Estimated by a model fitted to DFT

| compound | symmetry | case | method | result |
|---|---|---|---|---|
| wurtzite AlN | P63mc | N on Al's site next to Zr on Al's site | estimated HSE06 | pair binding energy (N_Al⁻³ + Zr_Al⁰ ⇌ (N_Al–Zr_Al)⁻³, energy cost of separating the pair) 2.58 eV |
| α-germanium | - | N-Sn pair (Nᵢ–Sn_Ge) | ML-estimated HSE06 | pair binding energy (neutral defects, energy cost of separating the pair) 0.2 eV |
| c-boron nitride | - | Zr-Lu pair (ZrB–LuB) | ML-estimated HSE06 | pair binding energy (E_F at midgap, energy cost of separating the pair) 0.37 eV |
| β-Ga2O3 | C2/m | Cl on O's site next to interstitial Li | surrogate HSE06 | pair binding energy (E_F at midgap, energy cost of separating the pair) -0.35 eV |
| corundum (alumina) | - | Ta-Li pair (TaAl–LiAl) | surrogate HSE06 | pair binding energy (Li_Al⁻² + Ta_Al⁺² ⇌ (Li_Al–Ta_Al)⁰, energy cost of separating the pair) 2.19 eV |
| rutile tin dioxide | No. 136 | Ga-Be pair (GaSn–BeSn) | surrogate HSE06 | pair binding energy (E_F at midgap, energy cost of separating the pair) 0.27 eV |
| wurtzite gallium nitride | - | vanadium interstitial complexed with a substitutional Ag impurity at the Ga site | surrogate HSE06 | pair binding energy (neutral defects, energy cost of separating the pair) 5.27 eV |
| m-hafnium oxide | - | Fe-F pair (Feᵢ–F_O) | surrogate HSE06 | pair binding energy (F_O⁺¹ + Feᵢ⁰ ⇌ (F_O–Feᵢ)⁺¹, energy cost of separating the pair) 0.19 eV |
| 4H-silicon carbide | - | Zn-Te pair (ZnSi–TeC) | estimated HSE06 | pair binding energy (E_F at the CBM, energy cost of separating the pair) 1.25 eV |
| tetragonal strontium titanate | - | O-Fe pair (OTi–FeTi) | ML-HSE06 | pair binding energy (Fe_Ti⁻¹ + O_Ti⁺¹ ⇌ (Fe_Ti–O_Ti)⁰, energy cost of separating the pair) 0.14 eV |
| low quartz (silica) | - | Zr-Zn pair (ZrSi–ZnSi) | surrogate HSE06 | pair binding energy (Zn_Si⁻² + Zr_Si⁰ ⇌ (Zn_Si–Zr_Si)⁻², energy cost of separating the pair) 0.04 eV |
| rhombohedral lanthanum aluminate | No. 167 | Ti-Ge pair (TiLa–GeAl) | ML-HSE06 | pair binding energy (Ge_Al⁺¹ + Ti_La⁻¹ ⇌ (Ge_Al–Ti_La)⁰, energy cost of separating the pair) 0.24 eV |
| zinc blende cadmium telluride | No. 216 | Na-C pair (Naᵢ–C_Te) | ML-estimated HSE06 | pair binding energy (neutral defects, energy cost of separating the pair) 1.39 eV |
| monoclinic HZO | No. 7 | Co-Zr pair (Coᵢ–Zr_O), chemically ordered alloy | ML-estimated HSE06 | pair binding energy (Zr_O⁺⁶ + Coᵢ⁺² ⇌ (Zr_O–Coᵢ)⁺⁸, energy cost of separating the pair) -1.21 eV |
| 2H-molybdenum disulfide | No. 194 | vacancy-Cu pair (VMo–CuMo) | ML-estimated HSE06 | pair binding energy (Cu_Mo⁰ + V_Mo⁰ ⇌ (Cu_Mo–V_Mo)⁰, energy cost of separating the pair) 1.57 eV |
| monoclinic IGZO | No. 10 | Sr-Nb pair (SrGa–NbGa), chemically ordered alloy | estimated HSE06 | pair binding energy (E_F at the CBM, energy cost of separating the pair) 0.84 eV |